Estimates from a network trained on simulations for materials that may not exist (not calculations):

| formula | functional | remark | Schottky barrier to the conduction band [eV] |
|---|---|---|---|
| hexagonal Zr(0001) contact on rhombohedral KLaTe2(0001) | ML-r²SCAN+rVV10 with HSE06 band edges | this method failed a lab check | 1.98 |
| P63/mmc Co(0001) on P21 HfZrO4(102) [ferroelectric hafnia (210)] | ML-r²SCAN+rVV10 with HSE06 band edges | this method failed a lab check | 2.11 |